Estimated by a model fitted to DFT

1. La(001)–Mo-terminated MoB2(0001) (rhombohedral MoB2 type) interface: ML-predicted r2SCAN+rVV10 (remark: this method has passed no lab check, and failed one on pairs that react) work of separation 2.76 J/m²
2. trigonal BaMg2P2(10-11)/cubic CsF(100) junction: ML-predicted r2SCAN+rVV10 work of separation 0.65 J/m²